| Formula | Method | Remark | Ec − EF at the interface [eV] |
|---|---|---|---|
| Hf5Ge3 contact on O-terminated diamond(001) | ML-r2SCAN with HSE06 band edges | this method failed a lab check | 3.0 |
| NbS contact on Si(111), with interfacial Au | ML-r2SCAN with HSE06 band edges | this method failed a lab check | 0.3 |
| YIn3 contact on diamond(110) | ML-r2SCAN with HSE06 band edges | this method failed a lab check | 4.1 |
| MgIr2 contact on Ga2AsP(001) | ML-r2SCAN with HSE06 band edges | this method failed a lab check | 1.0 |
| Ta2Co contact on Ga2AsP(001) | ML-r2SCAN with HSE06 band edges | this method failed a lab check | 1.1 |
| LaIr2 contact on AlGaN2(000-1) | ML-r2SCAN with HSE06 band edges | this method failed a lab check | 2.4 |
| La5Si3 contact on AlN(10-10) | ML-r2SCAN with HSE06 band edges | this method failed a lab check | 2.4 |
| Zr2Pd contact on β-Ga2O3(-201) | ML-r2SCAN with HSE06 band edges | this method failed a lab check | -0.3 |